# Properties predicted by machine learning

Fm-3m Ag(100) on Fd-3m MgAl2O4(111) | ML-r²SCAN+rVV10 with HSE06 band edges (remark: this method failed a lab check) | electron barrier 4.00 eV
Fm-3m TiN(100) on I4/mmm Ba2ZrS4(001) | ML-r²SCAN+rVV10 with HSE06 band edges (remark: this method failed a lab check) | electron barrier -0.58 eV
Fm-3m Pt(100) on I4/mmm Bi2O2Te(103) | ML-r²SCAN+rVV10 with HSE06 band edges (remark: this method failed a lab check) | electron barrier -0.25 eV
I41/amd YSi2(101) on Pbcn MgTe2O5(010) | ML-r²SCAN+rVV10 with HSE06 band edges (remark: this method failed a lab check) | electron barrier 1.33 eV